Machine-learning estimates, not calculations

Fm-3m Ca(110) on Pm-3n Mo3Si(110)
functional: surrogate r2SCAN+rVV10
work of separation: 2.44 J/m²

trigonal lanthanum oxysulfide (0001) on top of orthorhombic germanium monosulfide (001)
functional: surrogate r2SCAN+rVV10
work of separation: 0.52 J/m²

I4/mcm Ta2Ni(110) on Fm-3m Co(100)
functional: surrogate r2SCAN+rVV10
work of separation: 5.32 J/m²

trigonal Co2AlSi2(0001) on top of orthorhombic palladium monogermanide (111)
functional: surrogate r2SCAN+rVV10
work of separation: 2.39 J/m²

cubic HfRu(110) on top of orthorhombic Cs2P3(001)
functional: surrogate r2SCAN+rVV10
remark: this method failed a lab check: work of separation
work of separation: 0.51 J/m²

cubic lithium oxide (111) on top of rhombohedral Sr3P2O8(0001)
functional: surrogate r2SCAN+rVV10
work of separation: 0.77 J/m²

cubic silicon(100) on top of orthorhombic Bi2TeO5(100)
functional: surrogate r2SCAN+rVV10
work of separation: 1.85 J/m²

cubic rhodium(110) on top of orthorhombic calcium titanate (100)
functional: surrogate r2SCAN+rVV10
remark: this method failed a lab check: work of separation
work of separation: 1.58 J/m²

tetragonal strontium orthotitanate (001) on top of trigonal Sm2O2Se(01-11)
functional: surrogate r2SCAN+rVV10
work of separation: 0.9 J/m²

cubic aluminum phosphide (110) on top of monoclinic Cu2SiSe3(010)
functional: surrogate r2SCAN+rVV10
work of separation: 1.78 J/m²

orthorhombic Nb2B3(111) on top of orthorhombic BaPd(010)
functional: surrogate r2SCAN+rVV10
work of separation: 1.76 J/m²

I4/mmm Ca4As2O(001) on F-43m InAs(100)
functional: surrogate r2SCAN+rVV10
work of separation: 0.93 J/m²